Calculated results with some random noise added

Task: estimate the approximate HSE06 result for Mg on Hf's site next to Ta on Hf's site in HfO2 [Pca21] (remark: the host may rearrange around Mg_Hf–Ta_Hf(+2); a lower state of Mg_Hf–Ta_Hf(+2) may be missing; the host may rearrange around Mg_Hf(+1)).
Answer: binding energy (positive if they attract) (Mg_Hf(+1) + Ta_Hf(+1) → Mg_Hf–Ta_Hf(+2)) 0.61 eV